* monolayer WSSe (S side down) contacted by Au(110): ML-r2SCAN+rVV10 with HSE06 band edges (remark: this method failed a lab check) ΦBn 0.48 eV
* monolayer SnO contacted by MoSi2(110): ML-r2SCAN+rVV10 with HSE06 band edges (remark: this method failed a lab check) ΦBn 1.62 eV
* monolayer MoSSe (S side down) contacted by Ti(0001): ML-r2SCAN+rVV10 with HSE06 band edges (remark: this method failed a lab check) ΦBn 0.80 eV
* monolayer InSe contacted by Tl(0001): ML-r2SCAN+rVV10 with HSE06 band edges (remark: this method failed a lab check) ΦBn 0.04 eV
* monolayer MoSi2N4 on NiAl(110): ML-r2SCAN+rVV10 with HSE06 band edges (remark: this method failed a lab check) ΦBn 1.02 eV
* monolayer WSSe (Se side down) contacted by In(001): ML-r2SCAN+rVV10 with HSE06 band edges (remark: this method failed a lab check) ΦBn 0.84 eV
* monolayer WSi2N4 contacted by ZrN(100): ML-r2SCAN+rVV10 with HSE06 band edges (remark: this method failed a lab check) ΦBn -0.05 eV
* monolayer Bi2Te3 contacted by CoSi2(110): ML-r2SCAN+rVV10 with HSE06 band edges (remark: this method failed a lab check) ΦBn -0.61 eV
* monolayer GaTe contacted by NbN(100): ML-r2SCAN+rVV10 with HSE06 band edges (remark: this method failed a lab check) ΦBn 0.28 eV
* monolayer PdS2 contacted by ZrSiTe: ML-r2SCAN+rVV10 with HSE06 band edges (remark: this method failed a lab check) ΦBn 0.93 eV
* monolayer HfSe2 contacted by VTe2: ML-r2SCAN+rVV10 with HSE06 band edges (remark: this method failed a lab check) ΦBn 0.27 eV
* monolayer WSi2N4 contacted by NbC(100): ML-r2SCAN+rVV10 with HSE06 band edges (remark: this method failed a lab check) ΦBn 0.48 eV
* monolayer SnS2 on Rh(111): ML-r2SCAN+rVV10 with HSE06 band edges (remark: this method failed a lab check) ΦBn 0.43 eV
* monolayer SnO contacted by Rh(100): ML-r2SCAN+rVV10 with HSE06 band edges (remark: this method failed a lab check) ΦBn 2.08 eV
* monolayer WSe2 contacted by TiSe2: ML-r2SCAN+rVV10 with HSE06 band edges (remark: this method failed a lab check) ΦBn 1.80 eV
* monolayer WSSe (S side down) contacted by ZrSiTe: ML-r2SCAN+rVV10 with HSE06 band edges (remark: this method failed a lab check) ΦBn 0.94 eV